Estimates, from a fitted model

ML-estimated hardness H [HV]
Nb0.93CoMg4.07 = 350
AuNi2 (P63/mmc, No. 194) = 246
Ti0.8Al0.2N = 2249
Ta0.88Mo0.12C = 2337
Ti0.3W0.7C = 2964
C7Si = 6928
Au3CaH5O8 = 317
CuVEuS3 (Pnma, No. 62) = 282
Bi0.24Nd1.76Te3 = 197
Zr0.6Dy0.4C0.94 = 1576
Te2S = 99
Fe3C2 = 1347
Hf7O8 = 1598
Zr3CN2 = 1980
Ni3ZnZr3Sb5 = 612
Hf0.4Nb0.6B2 (P6/mmm, No. 191) = 2084